## a-SiO2/cerium oxide/a-HfO2 heterostructure with an interlayer cation sheet density of 10.9×10¹⁴ cm⁻²
ML-r²SCAN results
remark: a learned potential made the glass; this method failed a lab check; the HfO2 is largely crystalline
change in threshold voltage: -0.486 V

## orthorhombic F2 In2 O8 P2 Sr1 (P2_12_12_1)
ML-r²SCAN results
high-frequency relative permittivity: 2.84

## orthorhombic Ni4 Si4 Tb3 (Immm)
ML-r²SCAN results
electron-phonon resistivity at 300 K: 37.2 micro-ohm cm

## Na5Pr4Si4O16F (I-4), (100) surface, from the bulk band edges
ML-HSE06 results
remark: 4f levels left out
E_vac − E_VBM: 6.83 eV